Estimates from a network trained on simulations for materials that may not exist:

| compound | functional | remark | result |
|---|---|---|---|
| GeSe(100) (Pnma) deposited on ZrN(100) (Fm-3m) | ML-r2SCAN+rVV10 | this method failed a lab check | work of separation per unit area 1.08 J/m^2 |
| melt-quenched amorphous HfO2-ZrO2-WO3 (32 mol% ZrO2 and 11 mol% WO3, balance HfO2) | ML-r2SCAN+rVV10 | a learned potential made the glass | Young's modulus (Y) 126 GPa |